ML-DFT (r2SCAN) gives Au5BiRu5Y5 (No. 69) an atomic volume of 20 A^3/atom.